Machine-learning estimates (not simulated directly)

We ran ML-DD-RSH-CAM on substitutional N on the Te site (NTe) in O8 Pt1 Te2 (P2<sub>1</sub>3) (remark: further charges may be stable) and found that its transition level above valence band (0/-1) is 2.63 eV.